Estimates, from a fitted model

# ML-estimated formation enthalpy [eV atom⁻¹]; ML-estimated linear thermal expansion coefficient [ppm/K]; ML-estimated volume per atom [Å³]; ML-estimated thermal conductivity [W m⁻¹ K⁻¹]
MgRh5 | -0.13, 9.6, 14.5, 51
tetragonal CuNaS (P4/nmm, tetragonal) | -0.81, 25.4, 17.2, 1.6
GdGa3 | -0.58, 17.0, 19.5, 30
V<sub>5</sub>Te<sub>3</sub> | -0.38, 13.8, 18.4, 5.4
MoSc<sub>5</sub>C<sub>6</sub> | -0.66, 8.6, 12.0, 14
Sr3Al2Cl2O4 | -3.07, 15.5, 16.7, 2.7
Cd0.93Cu0.07O | -1.26, 12.2, 13.2, 4.6
AsNiO6Ta | -2.07, 6.7, 10.8, 5.0